Properties predicted by machine learning for known or invented materials:

When Rb vacancy migration in RbThSe2F (space group P21/m, No. 11) (ion charge: 1, path: the easiest) is calculated with ML-r²SCAN+rVV10 on a learned potential's paths, the E_m is 0.78 eV.
We ran ML-r2SCAN on AlMoSi(0001) surface (space group P3m1, No. 156) and found that its surface energy γ is 1.97 J/m2.
We ran ML-r²SCAN+rVV10 on the ErSb (100)/CaNb2O6 (100) interface (remark: this method failed a lab check) and found that its ideal work of separation (W_sep) is 0.59 J/m2.
We ran ML-r²SCAN+rVV10 on SrZnB4SO7 (space group P63mc) and found that its modulus of elasticity in shear is 83 GPa.
When a film of Al0.7Tm0.3O1.5 on 4H-SiC is calculated with ML-r²SCAN with hybrid band edges (remark: a learned potential made the glass; this method failed a lab check; 4f levels left out), the electron tunneling barrier is 0.84 eV.
When HfCoIrAl (space group F-43m, No. 216) is calculated with ML-r2SCAN, the modulus of elasticity in shear is 95 GPa.
We ran ML-r²SCAN+U on Ca3Mo2O7 (space group Cmmm, No. 65) and found that its bulk modulus K is 158 GPa.
We ran ML-r²SCAN with HSE06 band edges on Cr_Ga in InGaP2 (space group P-4m2, No. 115) (remark: further charges may be stable) and found that its (0/+) donor level above the valence band is 0.33 eV.
We ran ML-r²SCAN+rVV10 on Fd-3m MgSc2S4(100) on I4/mmm TiGa3(101) (remark: this method failed a lab check) and found that its ideal work of separation (W_sep) is 1.55 J/m2.
When amorphous As38Sb21Te41 is calculated with ML-r²SCAN+D3 (remark: a learned potential made the glass), the ΔE_form is 0.08 eV per atom.
When TbYMgZnIr (space group I4/mmm, No. 139) is calculated with ML-r2SCAN, the resistivity ρ at 300 K is 27.6 micro-ohm cm.
When S migration by the vacancy mechanism in LiS2 (space group Pbca) (charge: -2, path: the easiest) is calculated with ML-HSE06 on a learned potential's paths, the E_m is 0.73 eV.
We ran an ML model of a dielectric-dependent hybrid+SOC on Ba0.5Pb0.5Zr0.5Sn0.5O3/PbSnO3 on LaLuO3(001) (remark: this method failed a lab check) and found that its conduction-band offset (PbSnO3 minus Ba0.5Pb0.5Zr0.5Sn0.5O3) is -1.34 eV.
We ran ML-r²SCAN+rVV10 on the RuAl (110)/CrO2 (110) interface (remark: this method failed a lab check) and found that its ideal work of separation (W_sep) is 3.09 J/m2.
When MnCr3SnO8 (space group R-3c) is calculated with ML-HSE06, the predicted VBM–CBM gap is 3.29 eV.
We ran ML-r2SCAN on In6Co2Ir7Rh8 (space group P21/m, No. 11) and found that its ω_p is 2.88 eV.